Machine-learning estimates, not calculations

formula; theory; remark; work of separation [J/m²]
RuAl2 (101) (Fddd)/hafnium oxide (010) (Pbca) junction; estimated r2SCAN+rVV10; -; 2.09
neodymium monoselenide (100) (Fm-3m)/rubidium germanium iodide (100) (Pm-3m) junction; estimated r2SCAN+rVV10; this method failed a lab check: work of separation; 0.68